Estimates for ideal, clean interfaces

cubic ScPt<sub>3</sub>(111)/trigonal dititanium oxide (0001) interface | estimated r2SCAN+rVV10 | work of separation 5.54 J/m²